{"compound": "AuIn2 (111)/1L ZrNCl contact", "method": "ML-r2SCAN+rVV10", "unrelaxed work of separation W_sep [J m⁻²]": 0.29}
{"compound": "orthorhombic La2IrO6", "space_group": "P212121", "system": "(011) face", "method": "ML-r2SCAN+rVV10", "VBM depth below vacuum [eV]": 5.07}
{"compound": "BaZnOSe", "space_group": "Cmc21", "method": "ML-r²SCAN", "modulus of rigidity [GPa]": 26.0}
{"compound": "WN (10-12) (P-6m2)/CaZrO3 (010) (Pnma) contact", "method": "ML-r2SCAN+rVV10 with HSE06 band edges", "remark": "this method failed a lab check", "electron injection barrier [eV]": 1.74}
{"compound": "crystalline Hf3Ta/Al2O3 gate stack, with 7 interfacial O atoms per nm²", "method": "ML-r²SCAN", "remark": "a learned potential made the glass", "unrelaxed work of separation [J m⁻²]": 2.31}
{"compound": "rhombohedral Hf3TiC4", "space_group": "R-3m", "system": "neutral carbon vacancy defect (Vac_C), C-rich regime", "method": "ML-r²SCAN", "E_f [eV]": 0.85}
{"compound": "Ag (001)/SnO2 (100) interface", "method": "ML-r2SCAN+rVV10 with HSE06 band edges", "electron injection barrier [eV]": -0.58}
{"compound": "In0.0625Al0.3125Ga0.625N/ZnO on Mg0.25Zn0.75O(0001)", "method": "ML-HSE06 + spin-orbit coupling", "remark": "this method failed a lab check", "valence band offset ΔE_v (positive if lower in ZnO) [eV]": -0.18}
{"compound": "amorphous B66Mg34 oxide", "method": "ML-r2SCAN+rVV10", "remark": "a learned potential made the glass", "energy of formation [eV atom⁻¹]": -2.68}
{"compound": "monoclinic GaMgRhO4", "space_group": "P21/m", "method": "ML-HSE06", "estimated energy band gap [eV]": 3.14}
{"compound": "orthorhombic Be2Ga2CuAuSe6", "space_group": "Pna21", "method": "ML-r²SCAN", "κ_L (avg., isotopically pure, 300 K, r2SCAN-BTE) [W/m-K]": 1.16}
{"compound": "monoclinic tribarium tungstate", "space_group": "C2/m", "method": "ML-HSE06", "optical dielectric constant": 3.98}
{"compound": "YCuOSe", "space_group": "P4/nmm", "system": "Nd on Cu's site", "method": "ML-HSE06", "remark": "further charges may be stable; 4f levels left out", "E(1-/0) - E_VBM [eV]": 2.12}
{"compound": "monoclinic Sr6Bi5Mo2Se3O27", "space_group": "Pm", "method": "ML-r2SCAN, quasi-harmonic to first order", "r²SCAN orientation-averaged coefficient of linear thermal expansion at 300 K [10⁻⁶/K]": 9.9}
{"compound": "Tl (0001)/corundum-structured Ga2O3 (0001) interface", "method": "ML-r2SCAN+rVV10", "remark": "this method failed a lab check", "interfacial work of separation [J m⁻²]": 0.81}
{"compound": "rhombohedral Zn3Ga2Te6", "space_group": "R3", "method": "ML-DD-RSH-CAM with spin-orbit coupling", "estimated energy band gap [eV]": 1.83}
{"compound": "triclinic CuP10", "space_group": "P-1", "system": "silicon dopant on a phosphorus site (Si_P)", "method": "ML-r2SCAN+rVV10 with HSE06 band edges", "remark": "further charges may be stable", "E(1-/0) - E_VBM [eV]": 0.48}
{"compound": "hexagonal Cd2BeCF2", "space_group": "P63/mmc", "method": "ML-r²SCAN", "remark": "without LO-TO splitting", "highest Γ-point phonon frequency [cm⁻¹]": 1034}
{"compound": "cubic Ta4Ni2C", "space_group": "Fd-3m", "method": "ML-r²SCAN", "bulk resistivity at room temperature [μΩ·cm]": 115}
{"compound": "Be (0001)/LaInO3 (100) interface", "method": "ML-r2SCAN+rVV10 with HSE06 band edges", "electron injection barrier [eV]": 0.93}
{"compound": "cubic praseodymium mononitride", "space_group": "Fm-3m", "system": "(100) face, from the bulk band edges", "method": "ML-HSE06", "remark": "4f levels left out", "VBM depth below vacuum [eV]": 3.41}
{"compound": "monoclinic TlLu3As4O16", "space_group": "P21/m", "method": "ML-HSE06", "estimated energy band gap [eV]": 3.83}
{"compound": "tetragonal LaRhCuAl2", "space_group": "P4/nmm", "method": "ML-r²SCAN", "unscreened plasma frequency [eV]": 4.01}
{"compound": "HfC on AlP(110)", "method": "ML-r²SCAN", "areal energy density of the interface [J m⁻²]": 1.09}
{"compound": "rhombohedral ZnGeSiO5", "space_group": "R3", "system": "(01-12) face", "method": "ML-r²SCAN", "VBM depth below vacuum [eV]": 7.54}
{"compound": "V2C/AlSb (001) contact", "method": "ML-r2SCAN with HSE06 band edges", "remark": "this method failed a lab check", "electron injection barrier [eV]": 0.99}
{"compound": "monoclinic LaPtGaGe2", "space_group": "C2/m", "method": "ML-r²SCAN", "bulk modulus K [GPa]": 99}
{"compound": "triclinic NbH4Zn(SO4)2·2H2O", "space_group": "P1", "method": "ML-r2SCAN+U+rVV10", "effective mass of electrons [m_e]": 16.8}
{"compound": "P63/mmc Er(10-10) on R-3 SbI3(0001)", "method": "ML-r2SCAN+rVV10 with HSE06 band edges", "remark": "this method failed a lab check; 4f levels left out", "electron injection barrier [eV]": 0.61}
{"compound": "hexagonal HfSnSe2", "space_group": "P63/mmc", "method": "ML-r2SCAN+rVV10", "formation enthalpy [eV atom⁻¹]": -0.99}
{"compound": "In0.4375Al0.5625As0.4375P0.5625/Al0.25Ga0.75As0.4375P0.5Sb0.0625 heterojunction, coherently strained to (110)-oriented GaAs", "method": "ML-HSE06 + spin-orbit coupling", "remark": "this method failed a lab check", "valence band offset ΔE_v (positive if lower in Al0.25Ga0.75As0.4375P0.5Sb0.0625) [eV]": -0.26}
{"compound": "Ca8Sn7GeF48", "space_group": "Ama2", "method": "ML-r2SCAN and r2SCAN+rVV10", "ε(0)": 5.93}